Predictions of a model fitted to DFT for possibly hypothetical materials (not simulated directly)

| Compound | Symmetry | Method | Remark | Result |
|---|---|---|---|---|
| Ca₀.₅Ba₀.₅HfO₃–AgTaO₃ heterointerface, strained to AgNbO₃ (001) | - | an ML model of a dielectric-dependent hybrid + SOC | this method failed a lab check | electron barrier from the first layer into the second -1.79 eV |
| Ag3Sn on InAs(001) | - | ML-r²SCAN | - | interface energy 0.60 J/m² |
| bismuth nickel sulfide (Bi₂Ni₃S₇) | Cmc2₁ | ML-HSE | - | predicted band gap 0.20 eV |
| monolayer ZrNCl on HfTe2 | - | ML-r2SCAN+rVV10 | - | unrelaxed work of separation 0.20 J/m² |